Surrogate-model predictions

Within ML-predicted r2SCAN+rVV10, a cubic ScPd<sub>3</sub>(110)/orthorhombic BiInO<sub>3</sub>(100) stack (remark: this method failed a lab check: work of separation) is found to have a W<sub>sep</sub> of 2.3 J/m². Within ML-predicted r2SCAN+rVV10, a CsCl-type TbMg(100)/hexagonal NbAu<sub>2</sub>(10-10) stack is found to have a W<sub>sep</sub> of 3.6 J/m². a trigonal Ni<sub>2</sub>In<sub>3</sub>(10-10)/cubic TaN(100) stack was studied in ML-predicted r2SCAN+rVV10, where its W<sub>sep</sub> equals 1.9 J/m². Within ML-predicted r2SCAN+rVV10, Pm-3m TbHg(100) on R-3c Ga2O3(01-12) (remark: this method failed a lab check: work of separation) is found to have a W<sub>sep</sub> of 3.3 J/m². a B32 LiGa(110)/tetragonal NbPd<sub>3</sub>(101) stack was studied in ML-predicted r2SCAN+rVV10, where its W<sub>sep</sub> equals 3 J/m². Within ML-predicted r2SCAN+rVV10, a tetragonal YSi<sub>2</sub>(103)/cubic NaCl(110) stack (remark: this method failed a lab check: work of separation) is found to have a W<sub>sep</sub> of 0.4 J/m². Within ML-predicted r2SCAN+rVV10, the Ga(010)/LiCl(110) interface (remark: this method failed a lab check: a work of adhesion's change between two substrates) is found to have a W<sub>sep</sub> of 0.3 J/m². an orthorhombic HfSi(001)/tetragonal TaAs(103) stack was studied in ML-predicted r2SCAN+rVV10, where its W<sub>sep</sub> equals 2.1 J/m². Within ML-predicted r2SCAN+rVV10, a tetragonal NbPd<sub>3</sub>(112)/H-phase Ti<sub>2</sub>AlN(10-10) stack is found to have a W<sub>sep</sub> of 2.4 J/m². Within ML-predicted r2SCAN+rVV10, a rhombohedral Y<sub>6</sub>WO<sub>12</sub>(10-11)/PbFCl-type LaSF(001) stack is found to have a W<sub>sep</sub> of 1.1 J/m². AgMg(110) on HfO2(100) (polar orthorhombic hafnia structure) was studied in ML-predicted r2SCAN+rVV10 (remark: this method failed a lab check: a work of adhesion's change between two substrates), where its W<sub>sep</sub> equals 1 J/m². Within ML-predicted r2SCAN+rVV10, Ca(111) on ZrO2(111) (baddeleyite structure) (remark: this method failed a lab check: a work of adhesion's change between two substrates) is found to have a W<sub>sep</sub> of 1.4 J/m².